Estimated by a model fitted to DFT

Im3̄m niobium(100) on a Pnma nickel germanide (101) substrate by surrogate r2SCAN+rVV10 → work of separation W_sep 4.23 J m⁻²
Pnma Ru₄Si₃(001) on a Pnna GeAsSe(001) substrate by surrogate r2SCAN+rVV10 (remark: this method failed a lab check: work of separation) → work of separation W_sep 1.04 J m⁻²
P63/mmc Mg(10-10) on F-43m AlP(110) by surrogate r2SCAN+rVV10 (remark: this method failed a lab check: work of separation) → work of separation W_sep 1.34 J m⁻²
Pnma LaYO3(110) on Pnnm FeAs2(001) by surrogate r2SCAN+rVV10 → work of separation W_sep 1.5 J m⁻²